Estimates for ideal, clean interfaces

* ScCl₃(0001) on top of cubic ZrO₂(111): surrogate r2SCAN+rVV10 work of separation W_sep 0.33 J m⁻²
* Y₄C₅(110) on top of PtS(101): surrogate r2SCAN+rVV10 (remark: this method failed a lab check: work of separation) work of separation W_sep 2.18 J m⁻²
* Imma MgB7(010) on Fm-3m SrF2(110): surrogate r2SCAN+rVV10 work of separation W_sep 1.72 J m⁻²
* PbCl₂(001) on top of SnTe(111): surrogate r2SCAN+rVV10 work of separation W_sep 0.37 J m⁻²
* Pmn21 TaIrTe4(001) on R-3m RbNdS2(0001): surrogate r2SCAN+rVV10 (remark: this method failed a lab check: work of separation) work of separation W_sep 0.26 J m⁻²
* hexagonal NbN(101̄2) on top of ZnSe(100): surrogate r2SCAN+rVV10 (remark: this method failed a lab check: work of separation) work of separation W_sep 2.42 J m⁻²
* Ca(111) on top of ZrTe₅(010): surrogate r2SCAN+rVV10 work of separation W_sep 1.94 J m⁻²
* I41md NbAs(001) on C2/m In2Ge2O7(111): surrogate r2SCAN+rVV10 (remark: this method failed a lab check: work of separation) work of separation W_sep 3.12 J m⁻²
* Fd-3m YNi2(111) on P6/mmm LaCu2(0001): surrogate r2SCAN+rVV10 work of separation W_sep 2.94 J m⁻²
* CuS₂(110) on top of Mo₂N(100): surrogate r2SCAN+rVV10 work of separation W_sep 2.84 J m⁻²
* NbP(103) on top of NbB(111): surrogate r2SCAN+rVV10 work of separation W_sep 3.56 J m⁻²
* Cd(0001) deposited on Sn-terminated orthorhombic perovskite-type SrSnO₃(010): surrogate r2SCAN+rVV10 (remark: this method failed a lab check: a work of adhesion's change between two substrates) work of separation W_sep 1.06 J m⁻²
* P63/mmc Re(10-11) on P-3m1 HfS2(0001): surrogate r2SCAN+rVV10 (remark: this method failed a lab check: work of separation) work of separation W_sep 1.34 J m⁻²
* Cu₃Au(111) deposited on zircon-type ZrSiO₄(100): surrogate r2SCAN+rVV10 (remark: this method failed a lab check: a work of adhesion's change between two substrates) work of separation W_sep 0.81 J m⁻²
* P63mc CdS(0001)A on R-3m Sr2NI(0001): surrogate r2SCAN+rVV10 work of separation W_sep 0.75 J m⁻²
* B(101̄1) on top of MgTe(101̄0): surrogate r2SCAN+rVV10 work of separation W_sep 1.35 J m⁻²
* BAs(110) on top of CsPbCl₃(100): surrogate r2SCAN+rVV10 work of separation W_sep 0.36 J m⁻²
* TmAu(110) on top of Co₂MnGa(111): surrogate r2SCAN+rVV10 work of separation W_sep 3.42 J m⁻²
* Fm-3m HgF2(110) on Pnma SrZrO3(010): surrogate r2SCAN+rVV10 work of separation W_sep 1.77 J m⁻²
* Pm-3n Nb3Pt(110) on I41md TaP(103): surrogate r2SCAN+rVV10 work of separation W_sep 3.97 J m⁻²
* Im-3m Cs(110) on Pnma BaCu2Se2(001): surrogate r2SCAN+rVV10 (remark: this method failed a lab check: work of separation) work of separation W_sep 1.06 J m⁻²
* TiAl(110) on top of NiSb₂(110): surrogate r2SCAN+rVV10 work of separation W_sep 2.92 J m⁻²
* TiO₂(110) [P4₂/mnm] on top of FeAs₂(010): surrogate r2SCAN+rVV10 work of separation W_sep 0.43 J m⁻²
* PtSi(101) on top of BiCuS₂(001): surrogate r2SCAN+rVV10 (remark: this method failed a lab check: work of separation) work of separation W_sep 1.12 J m⁻²